Ag₂TeI₄Cl₂ (I4/mmm); ML-r2SCAN+rVV10 shifted to the HSE06 gap; refractive index at 589 nm 3.29
Pb₂Ni₄V₅SrO₁₉ (P2₁/c); ML-r2SCAN+U shifted to the HSE06 gap; refractive index at 589 nm 2.28
Ba5GeBi2 (Pnma); ML-r2SCAN shifted to the HSE06 gap+SOC; refractive index at 589 nm 3.28
GaSmZnSe₂S₂ (C2); ML-r2SCAN shifted to the HSE06 gap; refractive index at 589 nm 2.70
Sr₄FeH₂₀C₁₆N₄O₆ (C2/m); ML-r2SCAN+rVV10 shifted to the HSE06 gap; refractive index at 589 nm 1.72
Fe₆H₆CdCl₂N₄ (P2₁/c); ML-r2SCAN+rVV10 shifted to the HSE06 gap; refractive index at 589 nm 2.72
FeCu₂AsO₆ (P1); ML-r2SCAN+U shifted to the HSE06 gap; refractive index at 589 nm 2.49
MnCoLiO₄ (Imma); ML-r2SCAN+U shifted to the HSE06 gap; refractive index at 589 nm 2.42
Tl2TeI4F2 (I4/mmm); ML-r2SCAN+rVV10 shifted to the HSE06 gap; refractive index at 589 nm 3.16
HfPuGd₂Ra₂Rb₃O₁₁ (C2/m); ML-r2SCAN shifted to the HSE06 gap; refractive index at 589 nm 1.96
CsTh₂As₃O₁₂ (C2/c); ML-r2SCAN shifted to the HSE06 gap; refractive index at 589 nm 1.82
AgYGe₂S₆ (C2/c); ML-r2SCAN shifted to the HSE06 gap; refractive index at 589 nm 2.66